Properties predicted by machine learning (not calculations)

Task: estimate the ML-r2SCAN shifted to the HSE06 gap result for rhombohedral Rb3Ac3PuNiO9 in R-3m.
Answer: direct absorption onset at α = 1 μm⁻¹ 3.8 eV

Q: What does ML-r2SCAN shifted to the HSE06 gap give for Li2CdTiO4 in I-42m?
A: The direct absorption onset at α = 1 μm⁻¹ is 5.2 eV.

Q: What does ML-r2SCAN shifted to the HSE06 gap give for Sr2BaWO6 in Pmmn?
A: The direct absorption onset at α = 1 μm⁻¹ is 4.7 eV.

Q: What does ML-r2SCAN shifted to the HSE06 gap give for monoclinic KSr2H3As2O8F2 in C2/m?
A: The direct absorption onset at α = 1 μm⁻¹ is 6.8 eV.

Q: What does ML-r2SCAN shifted to the HSE06 gap give for Rh2GeS5 in P-1?
A: The direct absorption onset at α = 1 μm⁻¹ is 1.9 eV.

Task: estimate the ML-r2SCAN shifted to the HSE06 gap + spin-orbit coupling result for Rb2KIrF6 in P-1.
Answer: direct absorption onset at α = 1 μm⁻¹ 6.2 eV

Task: estimate the ML-r2SCAN+rVV10 shifted to the HSE06 gap result for triclinic (O6H10N2)Br2 in P-1.
Answer: direct absorption onset at α = 1 μm⁻¹ 5.3 eV

Task: estimate the ML-r2SCAN shifted to the HSE06 gap result for rhombohedral BeAl8CdTeAs8S in R-3.
Answer: direct absorption onset at α = 1 μm⁻¹ 2.7 eV

Q: What does ML-r2SCAN+rVV10 shifted to the HSE06 gap give for GaSbCl6 in C2?
A: The direct absorption onset at α = 1 μm⁻¹ is 4.3 eV.

Q: What does ML-r2SCAN+rVV10 shifted to the HSE06 gap give for Fr2HfP2 in Ibam?
A: The direct absorption onset at α = 1 μm⁻¹ is 1.7 eV.

Q: What does ML-r2SCAN+rVV10 shifted to the HSE06 gap give for triclinic Nd6Mg2HgSe12 in P-1?
A: The direct absorption onset at α = 1 μm⁻¹ is 2.1 eV.

Q: What does ML-r2SCAN+U+rVV10 shifted to the HSE06 gap give for monoclinic CoThCl6 in C2/c?
A: The direct absorption onset at α = 1 μm⁻¹ is 4.5 eV.

Task: estimate the ML-r2SCAN+rVV10 shifted to the HSE06 gap result for C5H4CuN3O in Pnma.
Answer: direct absorption onset at α = 1 μm⁻¹ 2.3 eV

Q: What does ML-r2SCAN shifted to the HSE06 gap give for orthorhombic CsSc2F7 in Cmmm?
A: The direct absorption onset at α = 1 μm⁻¹ is 8.6 eV.

Task: estimate the ML-r2SCAN+rVV10 shifted to the HSE06 gap result for In2Te5O13 in P-1.
Answer: direct absorption onset at α = 1 μm⁻¹ 4.3 eV

Q: What does ML-r2SCAN shifted to the HSE06 gap give for BaSO3 in Pnma?
A: The direct absorption onset at α = 1 μm⁻¹ is 6.2 eV.